{"formula": "YP(100)/monoclinic HfO₂(111̄) interface", "xc": "ML-r2SCAN+rVV10 with HSE06 band edges", "remark": "this method failed a lab check", "n-type SBH [eV]": 1.81}
{"formula": "Ti₅Se₄(110)/InAs(110) interface, lattice match 2", "xc": "ML-r2SCAN+rVV10 with HSE06 band edges", "remark": "this method failed a lab check", "n-type SBH [eV]": -0.32}
{"formula": "Pd(110)/Bi₁₂GeO₂₀(100) interface", "xc": "ML-r2SCAN+rVV10 with HSE06 band edges", "remark": "this method failed a lab check", "n-type SBH [eV]": 1.30}
{"formula": "Ag(110)/Ca₂Sn(100) interface", "xc": "ML-r2SCAN+rVV10 with HSE06 band edges", "remark": "this method failed a lab check", "n-type SBH [eV]": 0.32}